Estimates for ideal, clean interfaces

When a trigonal Li₂CeN₂(0001)/orthorhombic Rb₂PtS₂(011) stack is calculated with ML-r2SCAN+rVV10, the work of separation is 0.48 J/m².
We ran ML-r2SCAN+rVV10 on a hexagonal WC(101̄0)/rhombohedral PtCoO₂(0001) stack and found that its work of separation is 5.85 J/m².
When a cubic Nb₃Ge(110)/cubic In₂O₃(110) stack is calculated with ML-r2SCAN+rVV10 (remark: this method failed a lab check: work of separation), the work of separation is 3.73 J/m².
When a cubic GaAs(111)A/trigonal MgO₂H₂(0001) stack is calculated with ML-r2SCAN+rVV10, the work of separation is 0.38 J/m².
We ran ML-r2SCAN+rVV10 on P-3m1 PtTe2(0001) on R-3m TlBiS2(0001) (remark: this method failed a lab check: work of separation) and found that its work of separation is 0.33 J/m².
When the V₂C(110)–Sr(111) interface is calculated with ML-r2SCAN+rVV10 (remark: this method has passed no lab check, and failed one on pairs that react), the work of separation is 2.07 J/m².
We ran ML-r2SCAN+rVV10 on Im-3m Cs(100) on I41/amd ScVO4(110) (remark: this method failed a lab check: work of separation) and found that its work of separation is 0.86 J/m².
When the ε-TaN-structured TaN(101̄1)–Al(001) interface is calculated with ML-r2SCAN+rVV10 (remark: this method has passed no lab check, and failed one on pairs that react), the work of separation is 2.64 J/m².
We ran ML-r2SCAN+rVV10 on a tetragonal CoGa₃(100)/cubic RuTe₂(100) stack (remark: this method failed a lab check: work of separation) and found that its work of separation is 1.68 J/m².
When a monoclinic Lu₂WO₆(001)/tetragonal CuAlS₂(110) stack is calculated with ML-r2SCAN+rVV10, the work of separation is 1.76 J/m².
When the N-terminated Ti₃AlN(111)–Ir(111) interface is calculated with ML-r2SCAN+rVV10 (remark: this method has passed no lab check, and failed one on pairs that react), the work of separation is 4.33 J/m².
When a rhombohedral ScCl₃(0001)/tetragonal ZrO₂(101) stack is calculated with ML-r2SCAN+rVV10, the work of separation is 0.32 J/m².
We ran ML-r2SCAN+rVV10 on a tetragonal ZnSnP₂(110)/rhombohedral KHoS₂(101̄4) stack and found that its work of separation is 0.6 J/m².
When a cubic LaBi(100)/W(110) [Im3̄m] stack is calculated with ML-r2SCAN+rVV10, the work of separation is 2.29 J/m².
When P21/c HfO2(10-1) on P21/m TiS3(101) is calculated with ML-r2SCAN+rVV10, the work of separation is 0.45 J/m².
When a cubic SrPd₂(111)/hexagonal WSe₂(0001) stack is calculated with ML-r2SCAN+rVV10 (remark: this method failed a lab check: work of separation), the work of separation is 0.99 J/m².
We ran ML-r2SCAN+rVV10 on a cubic Ti₃AlN(100)/rhombohedral B₁₃C₂(011̄5) stack and found that its work of separation is 3.81 J/m².
When an orthorhombic Pd₂B(010)/rhombohedral NaScO₂(0001) stack is calculated with ML-r2SCAN+rVV10 (remark: this method failed a lab check: work of separation), the work of separation is 0.63 J/m².
When P4/nmm Ta2Se(001) on P63/mmc Dy(10-11) is calculated with ML-r2SCAN+rVV10, the work of separation is 1.62 J/m².
When Pm-3m Ca3BiN(100) on Pnma YF3(010) is calculated with ML-r2SCAN+rVV10, the work of separation is 0.62 J/m².
We ran ML-r2SCAN+rVV10 on Pm-3m LaZn(111) on Pnma TiB(101) and found that its work of separation is 3.04 J/m².
When a cubic ScPt₃(111)/trigonal Sc₂C(101̄0) stack is calculated with ML-r2SCAN+rVV10, the work of separation is 2.74 J/m².
We ran ML-r2SCAN+rVV10 on a cubic TbHg(110)/cubic La₂Zr₂O₇(110) stack (remark: this method failed a lab check: work of separation) and found that its work of separation is 1.22 J/m².
We ran ML-r2SCAN+rVV10 on a rhombohedral PtCoO₂(0001)/monoclinic Cu₆Sn₅(100) stack and found that its work of separation is 4.2 J/m².